Estimated by a model fitted to DFT

{"formula": "CaSnO3(10-14) (R-3) with a Hf5Al3N(10-10) (P63/mcm) overlayer", "xc": "ML-predicted r²SCAN+rVV10", "remark": "this method failed a lab check: work of separation", "work of separation [J/m²]": 2.4}